{"formula": "Tl3Mg gate on amorphous HfSiO4", "xc": "ML-r²SCAN", "remark": "a learned potential made the glass; this method failed a lab check", "effective work function [eV]": 3.81}
{"formula": "AgAl5Se8", "sg": "F-43m", "case": "Se-site Cl (ClSe)", "xc": "ML-HSE", "remark": "further charges may be stable", "transition level above valence band (+1/0) [eV]": 1.48}
{"formula": "ErAu on AlGaN2(000-1)", "xc": "ML-r²SCAN", "interface energy [J/m²]": 0.60}
{"formula": "R-3m Cs2O(10-14) on P-4m2 Ga2AsP(100) [zincblende (110)]", "xc": "ML-r²SCAN+rVV10 with HSE06 band edges", "valence offset (film less substrate) [eV]": 0.16}